| Formula | Space group | Theory | Result |
|---|---|---|---|
| Co₃SbN | I4̄m2 | ML-r2SCAN+rVV10 | energy change from FM to the most stable non-FM ordering -16 meV per magnetic atom |
| Ni5Rh6Cu | Immm | ML-DFT-r2SCAN | reflectance (λ = 650 nm) 73.5 % |
| Cs₃Li₂CuTe₃ | Cmme | ML-r2SCAN+rVV10 | predicted energy gap including spin-orbit interaction 1.78 eV |
| Nb₈WMo₂ | C2/m | ML-DFT-r2SCAN | width of the hyperbolic frequency range 0.000 eV |